| Crystal | Symmetry | Method | Surface energy [J/m^2] |
|---|---|---|---|
| orthorhombic CeNiC₂(100) surface | Amm2, orthorhombic | ML-r²SCAN | 1.67 |